Rough figures, taken from calculations and perturbed at random

| Formula | Space group | System | Method | Remark | Result |
|---|---|---|---|---|---|
| monoclinic ZrO2 | - | Ge on Zr's site next to N on O's site | approximate HSE06 | the host may rearrange around Ge_Zr–N_O(+7); Ge_Zr–N_O(+7) may not be converged; Ge_Zr–N_O(+5) has rearranged away from the named sites | transition level above valence band (+7/+5) 0.46 eV |
| HfO2 | P21/c | Pd migration by the interstitial mechanism, monoclinic, charge +2 | approximate HSE06 | - | rate-limiting migration barrier (within the (1 0 0) plane) 3.91 eV |